Rough figures, taken from calculations and perturbed at random

Crystal	System	Functional	Result
monoclinic hafnium oxide	lutetium substitutional on hafnium neighboring a strontium substitutional on hafnium	approximate HSE06	binding energy (positive if they attract) (Lu_Hf(-1) + Sr_Hf(-2) → Lu_Hf–Sr_Hf(-3)) -0.42 eV
alpha-alumina	carbon substitutional on oxygen neighboring an oxygen monovacancy	approximate HSE06	binding energy (positive if they attract) (between neutral defects) 1.36 eV
hexagonal gallium nitride	carbon substitutional on nitrogen neighboring an iron substitutional on gallium	approximate HSE06	binding energy (positive if they attract) (C_N(-1) + Fe_Ga(0) → C_N–Fe_Ga(-1)) 0 eV